Surrogate-model predictions for possibly hypothetical materials (not simulated directly)

We ran ML-HSE06 + spin-orbit coupling on GaAs0.75P0.25/AlAs0.375P0.625 on GaAs(001) (remark: this method failed a lab check) and found that its conduction band offset of the second layer with respect to the first layer is -0.33 eV. When Nb3Pt on H-terminated diamond(111) is calculated with ML-r2SCAN with HSE06 band edges (remark: this method failed a lab check), the electron barrier height is 4.52 eV. When Sr$_4$Ca$_4$AsPCl$_{10}$ (P1) is calculated with ML-DD-RSH-CAM with spin-orbit coupling, the predicted VBM–CBM gap is 3.93 eV. We ran ML-r2SCAN with HSE06 band edges on the β-Ga$_2$O$_3$ (100)/Pt$_7$Cu interface (remark: this method failed a lab check) and found that its electron barrier height is 0.98 eV.